None of the values below was calculated or measured; each is a machine-learned estimate of what the named method would yield. Some random noise has been added.

For the interstitial trapping energy (energy before capture minus energy after, neutral charge states throughout) for interstitial Nb added to a monovacancy with two C substituted in its first shell in silicon, the ML-predicted HSE06 value is 4.06 eV.
For the interfacial work of separation of the CuAu(101)-on-tugarinovite-type WO2(100) interface carrying H at 4.3 atoms per nm² (remark: this method has passed no lab check, and failed one on pairs that react), ML-predicted r2SCAN+rVV10 yields 1.07 J/m2.
Note that the ML-predicted r2SCAN best-site segregation energy for a substitutional C atom at the interface between Pt3In (relaxed from COD 9009698) and Si(110) (remark: an idealized interface) is -1.0 eV.
In this work, the binding energy for a pair of adjacent defects in germanium comprising the Pd_Ge substitutional defect and Be on a host lattice site (remark: all defects neutral) at the ML-predicted HSE06 level is 0.49 eV.
For a single Co interstitial as a nearest neighbour of As occupying one O site in bixbyite Sc2O3, the pair binding strength (energy by which the neutral pair lies below its separate neutral constituents) at the ML-predicted HSE06 level of theory is 3.5 eV.
The ML-predicted r2SCAN functional places the segregation energy (negative when the best interface site is more stable than a site inside the semiconductor) for a single Zr interstitial at an interface site in the PtGe2/Si(110) stack (remark: an idealized interface) at about -2.38 eV.
With exchange and correlation described by ML-predicted r2SCAN+rVV10, the work of separation after relaxation for the Pd(001)/SrMoO3(110) (cubic perovskite structure) junction incorporating H at 0.25 monolayer coverage (remark: this method has passed no lab check, and failed one on pairs that react) is about 1.76 J/m².
For the bulk-to-interface segregation energy for the amorphous Ho2Si2O7/Si(001) interface with Te at a site normally held by Si (remark: an idealized interface; a learned potential made the glass), the ML-predicted r2SCAN value is -1.21 eV.
ML-predicted r2SCAN+rVV10 puts the work of separation (relaxed separated slabs minus the joined interface, per unit area, with the impurity on its preferred side) for AlF3(10-10) (rhombohedral trifluoride structure) coated with Cu3Au(111), with 1.3e15 atoms/cm² of F at the boundary (remark: this method failed a lab check: a work of adhesion's change between two substrates) at about 0.4 J/m2.
Note that the ML-predicted r2SCAN work of separation (relaxed separated slabs minus the joined interface, per unit area, with the impurity on its preferred side) for a layer of Al3Sc(111) on a substrate of B-ended aluminium diboride-type HfB2(0001) with 11.8 atoms/nm² of N sandwiched between them (remark: not checked against measurements) is 0.99 J/m2.
Turning to a pair of adjacent defects in SiGe (F-43m) comprising Au at an interstitial site and interstitial Zr (remark: all defects neutral), the ML-predicted HSE06 pairwise binding energy amounts to 1.4 eV.
Q: What is the ML-predicted HSE06 pair binding energy (neutral charge states, negative if unbound) for silicon containing Ca on a host lattice site and the Al_i defect as nearest neighbours? A: about 3.05 eV.
The ML-predicted r2SCAN+rVV10 number for the interfacial work of separation (both surfaces relaxed, impurity retained by the one that binds it more strongly) of an overlayer of Ir(001) on Li2SiO3(100) (lithium metasilicate structure) with 0.80 ML of Al at the buried interface (remark: this method failed a lab check: a work of adhesion's change between two substrates) is about 1.3 J/m2.
Applied to the Mn_i defect where amorphous Ta0.9Nb0.1O2.5 meets Si(001) (remark: an idealized interface; a learned potential made the glass), ML-predicted r2SCAN gives the best-site segregation energy as 0.1 eV.
Going by ML-predicted HSE06, the defect-defect binding energy for the nearest-neighbour pair of a single Sb atom replacing O and Ru at a site normally held by Sn in SnO2 (remark: all defects neutral) should be about 1.4 eV.
For the neutral-pair binding energy for substitutional Hf on the Zr site as a nearest neighbour of substitutional F on the O site in ZrSiO4, the ML-predicted HSE06 value is 0.9 eV.
In the ML-predicted HSE06 description of a complex of the Ta interstitial and an extra Sc atom between lattice sites at nearest-neighbour separation in α-Al2O3, the defect binding energy (pair and separate parts all uncharged, positive means bound) is 0.6 eV.
For the bulk-to-interface segregation energy for one S atom in an interstitial position at the plane of contact between amorphous Y0.8Sr0.2O1.4 and Si(001) (remark: an idealized interface; a learned potential made the glass), the ML-predicted r2SCAN value is about -2.3 eV.
